However they are worded, all statements below give machine-learned estimates of the named method's results, not calculations or measurements. Some random noise has been added.

For a system consisting of the vacancy-dopant cluster Ga2MgV in Si (Fd-3m), the ML-estimated HSE06 total binding energy (fully separated minus clustered, neutral charge states throughout) is 5.13 eV.
Based on ML-estimated HSE06, the binding energy (cost of moving the two defects far apart, all species neutral) for a complex of the N-on-Ge substitution and Be on the Si sublattice at nearest-neighbour separation in SiGe, ordered as zinc blende (the real alloy is random) is estimated at about 2.1 eV.
For the work of separation (relaxed, with the impurity staying on whichever surface gives the lower energy) of rock salt-type KCl(001) covered first with a sheet density of 1.2e15 Al atoms per cm² and then with Mo(110) (remark: this method failed a lab check: a work of adhesion's change between two substrates), ML-estimated r2SCAN+rVV10 yields 0.5 J/m2.
System: N substituting for Si sitting between the Yb3Ge5 film and the Si(111) surface (remark: an idealized interface); functional: ML-estimated r2SCAN; interfacial segregation energy: about -1.1 eV.
Going by ML-estimated HSE06, the pair binding strength (energy by which the neutral pair lies below its separate neutral constituents) for a complex of an empty F lattice site and Cr on the Ca sublattice at nearest-neighbour separation in fluorite CaF2 should be 0.2 eV.
Result for the 1NN complex of Te substituting for Ge with the Mo_Ge substitutional defect in germanium, ML-estimated HSE06 level, binding energy (energy released when two neutral defects form a neutral pair): 1.35 eV.
Here the bulk-to-interface transfer energy (dopant energy at the best interface site minus that in the semiconductor) for the WSi2 (MoSi2 type)/Ge(110) heterointerface hosting a single B atom replacing Ge (remark: an idealized interface) is given by ML-estimated r2SCAN as -0.18 eV.
Going by ML-estimated HSE06, the neutral-interstitial binding energy for Ge containing F at an interstitial site attached to a single GaV defect should be about 2.3 eV.
As for substitutional Te on the F site directly beside an extra Ti atom between lattice sites in fluorite CaF2, the pair dissociation energy (energy needed to split the neutral pair into isolated neutral defects) with ML-estimated HSE06 comes out at 5.39 eV.
